Output of a DFT surrogate for real and hypothetical materials:

Within ML-DFT-HSE06, P_Sb in NiSbSc (F-43m) (remark: further charges may be stable) is found to have an E(0/-) - E_VBM of 0.66 eV.